Calculated results with some random noise added

* monoclinic HfO$_{2}$ (space group P2$_{1}$/c), substitutional Si impurity at the Hf site adjacent to a substitutional La impurity at the Hf site: approximate HSE06 hybrid DFT (remark: the host may rearrange around La_Hf–Si_Hf(+2)) ε(2+/0) − E$_{v}$ 0.42 eV
* GaN, substitutional Sc impurity at the Ga site adjacent to a substitutional Ge impurity at the Ga site: approximate HSE06 hybrid DFT association energy (n-type limit, E$_{F}$ = E$_{c}$, positive means attraction) 0.25 eV